Learned estimates of DFT results for possibly hypothetical materials (not first-principles results)

ML-RPBE gives ZnNb6S8 (0001) (P-3) a RPBE-calculated oxygen adsorption energy ΔE_O* of -0.37 eV. ML-r2SCAN+rVV10 predicts that C16H22N8ZnO10 (P-1) has an electron effective mass m* of 9.6 m₀.